{"compound": "V₂AlC(10-10)/NiSi(001) junction", "method": "ML-r2SCAN+rVV10", "remark": "this method failed a lab check", "work of separation per unit area [J/m²]": 2.56}
{"compound": "Rb₂ZnCl₄(001)/LiInGe(110) (F-43m) junction, lattice match 2", "method": "ML-r2SCAN+rVV10", "remark": "this method failed a lab check", "work of separation per unit area [J/m²]": 0.33}
{"compound": "Pnnm PtO2(010) on P21/c La2Si2O7(011)", "method": "ML-r2SCAN+rVV10", "remark": "this method failed a lab check", "work of separation per unit area [J/m²]": 1.06}
{"compound": "Au(111)/CuAl₂(110) junction", "method": "ML-r2SCAN+rVV10", "remark": "this method failed a lab check", "work of separation per unit area [J/m²]": 2.79}
{"compound": "hexagonal NbN(10-11)/MgSiN₂(100) junction", "method": "ML-r2SCAN+rVV10", "remark": "this method failed a lab check", "work of separation per unit area [J/m²]": 3.13}
{"compound": "NbTe₄(110)/InN(10-10) junction", "method": "ML-r2SCAN+rVV10", "remark": "this method failed a lab check", "work of separation per unit area [J/m²]": 0.99}
{"compound": "Ca₂Ge(001)/Ac₂O₃(0001) junction", "method": "ML-r2SCAN+rVV10", "remark": "this method failed a lab check", "work of separation per unit area [J/m²]": 0.98}
{"compound": "Sr₃SnO(100)/Te(10-10) junction", "method": "ML-r2SCAN+rVV10", "remark": "this method failed a lab check", "work of separation per unit area [J/m²]": 1.68}
{"compound": "I4/mcm Ir3Si(001) on Pnnm RuP2(101)", "method": "ML-r2SCAN+rVV10", "remark": "this method failed a lab check", "work of separation per unit area [J/m²]": 4.56}
{"compound": "AlN(10-10)/Mo₃Te₄(10-11) junction", "method": "ML-r2SCAN+rVV10", "remark": "this method failed a lab check", "work of separation per unit area [J/m²]": 0.92}
{"compound": "Ir(100)/SiC(100) (F-43m) junction", "method": "ML-r2SCAN+rVV10", "remark": "this method failed a lab check", "work of separation per unit area [J/m²]": 5.74}
{"compound": "NaHF₂(01-12)/tetragonal GeO₂(100) junction", "method": "ML-r2SCAN+rVV10", "remark": "this method failed a lab check", "work of separation per unit area [J/m²]": 0.60}
{"compound": "HfH₂(101)/t-ZrO₂(101) junction, lattice match 3", "method": "ML-r2SCAN+rVV10", "remark": "this method failed a lab check", "work of separation per unit area [J/m²]": 1.67}
{"compound": "Sc₂C(0001)/BaSnO₃(100) junction", "method": "ML-r2SCAN+rVV10", "remark": "this method failed a lab check", "work of separation per unit area [J/m²]": 4.16}
{"compound": "Pm-3m LuMg(111) on I4122 CdAs2(100)", "method": "ML-r2SCAN+rVV10", "remark": "this method failed a lab check", "work of separation per unit area [J/m²]": 2.97}
{"compound": "PrOI(001)/MgMoN₂(10-12) junction", "method": "ML-r2SCAN+rVV10", "remark": "this method failed a lab check", "work of separation per unit area [J/m²]": 0.34}
{"compound": "R-3m SrSn2As2(0001) on P21/c CaTiSiO5(100)", "method": "ML-r2SCAN+rVV10", "remark": "this method failed a lab check", "work of separation per unit area [J/m²]": 0.33}
{"compound": "I41/amd YPO4(110) on P4mm BaTiO3(100)", "method": "ML-r2SCAN+rVV10", "remark": "this method failed a lab check", "work of separation per unit area [J/m²]": 0.94}
{"compound": "NdOBr(001)/Ir(100) junction", "method": "ML-r2SCAN+rVV10", "remark": "this method failed a lab check", "work of separation per unit area [J/m²]": 0.85}
{"compound": "ZrS(001)/SrAl₄O₇(001) junction", "method": "ML-r2SCAN+rVV10", "remark": "this method failed a lab check", "work of separation per unit area [J/m²]": 1.02}
{"compound": "ScCl₃(0001)/Au(111) junction, lattice match 2", "method": "ML-r2SCAN+rVV10", "remark": "this method failed a lab check", "work of separation per unit area [J/m²]": 0.37}
{"compound": "WO₃(001)/V₆Si₅(010) junction, lattice match 2", "method": "ML-r2SCAN+rVV10", "remark": "this method failed a lab check", "work of separation per unit area [J/m²]": 1.75}
{"compound": "Nb₂C(100)/NiAl(110) junction", "method": "ML-r2SCAN+rVV10", "remark": "this method failed a lab check", "work of separation per unit area [J/m²]": 3.27}
{"compound": "W₅Si₃(100)/FeSe₂(101) junction", "method": "ML-r2SCAN+rVV10", "remark": "this method failed a lab check", "work of separation per unit area [J/m²]": 2.04}
{"compound": "Fm-3m Al(100) on Pnnm InS(010)", "method": "ML-r2SCAN+rVV10", "remark": "this method failed a lab check", "work of separation per unit area [J/m²]": 1.24}
{"compound": "Rh₂O₃(010)/AgGaSe₂(110) junction", "method": "ML-r2SCAN+rVV10", "remark": "this method failed a lab check", "work of separation per unit area [J/m²]": 1.61}
{"compound": "AlInN₂(100) [wurtzite (11-20)]/InGaN₂(100) [wurtzite (11-20)] junction", "method": "ML-r2SCAN+rVV10", "remark": "this method failed a lab check", "work of separation per unit area [J/m²]": 3.98}
{"compound": "P21/c MoO2(100) on P-3m1 HfSe2(0001)", "method": "ML-r2SCAN+rVV10", "remark": "this method failed a lab check", "work of separation per unit area [J/m²]": 0.43}
{"compound": "TiAl₃(101)/hexagonal CuI(0001)A junction", "method": "ML-r2SCAN+rVV10", "remark": "this method failed a lab check", "work of separation per unit area [J/m²]": 1.51}
{"compound": "NaBr(100)/hexagonal MoS₂(0001) junction", "method": "ML-r2SCAN+rVV10", "remark": "this method failed a lab check", "work of separation per unit area [J/m²]": 0.24}
{"compound": "LiCl(100)/Ca₂Si(001) junction, lattice match 2", "method": "ML-r2SCAN+rVV10", "remark": "this method failed a lab check", "work of separation per unit area [J/m²]": 0.40}
{"compound": "P-62m Pd2Si(10-10) on P63/mmc C(0001)", "method": "ML-r2SCAN+rVV10", "remark": "this method failed a lab check", "work of separation per unit area [J/m²]": 0.47}